Surrogate-model predictions

- zinc-blende gallium(III) arsenide in F-43m, interstitial scandium diffusion, singly positive: ML-predicted hybrid DFT (HSE06) migration barrier 1.38 eV
- o-hafnium dioxide in Pca2₁, (Oᵢ–Na_Hf) defect complex: ML-hybrid DFT (HSE06) (remark: shallow levels aren't counted) (3-/5-) transition level above the valence band 2.85 eV
- beta-gallia in C2/m, (Cᵢ–In_Ga) defect complex: estimated hybrid DFT (HSE06) pair binding energy (neutral defects, isolated defects minus complex) 0.12 eV
- beta-silicon nitride, (Cᵢ–S_N) defect complex: estimated hybrid DFT (HSE06) (remark: shallow levels aren't counted) (2+/+) double donor level above the valence band 0.98 eV
- CaF2 in Fm-3m, vacancy of Ca next to interstitial Ni: ML-predicted hybrid DFT (HSE06) pair binding energy (neutral defects, isolated defects minus complex) 8.52 eV
- quartz-type germanium oxide, (Clᵢ–V_O) defect complex: ML-predicted hybrid DFT (HSE06) pair binding energy ((V_O-Clᵢ)⁻ from V_O⁰ + Clᵢ⁻, isolated defects minus complex) 0.81 eV
- cubic yttrium(III) oxide, (Kᵢ–Hᵢ) defect complex: surrogate hybrid DFT (HSE06) (remark: shallow levels aren't counted) (2+/0) transition level above the valence band 3.17 eV
- m-zirconium oxide, (Si_Zr–Al_Zr) defect complex: ML-hybrid DFT (HSE06) pair binding energy (Fermi level at the conduction band minimum, isolated defects minus complex) 0.14 eV
- 4H-silicon carbide, (Nb_C–B_Si) defect complex: ML-estimated hybrid DFT (HSE06) (remark: shallow levels aren't counted) (+/0) donor level above the valence band 0.81 eV
- zinc-blende AlAs in F-43m, vacancy of As next to interstitial N: ML-hybrid DFT (HSE06) pair binding energy ((V_As-Nᵢ)²⁺ from V_As⁺ + Nᵢ⁺, isolated defects minus complex) 2.1 eV
- alpha-Al2O3 in R-3c, P on Al's site next to Sr on Al's site: surrogate hybrid DFT (HSE06) pair binding energy ((P_Al-Sr_Al)³⁻ from P_Al²⁻ + Sr_Al⁻, isolated defects minus complex) -0.15 eV
- wurtzite zinc(II) oxide in P6₃mc, (Sr_Zn–Sr_Zn) defect complex: ML-hybrid DFT (HSE06) pair binding energy (neutral defects, isolated defects minus complex) -0.1 eV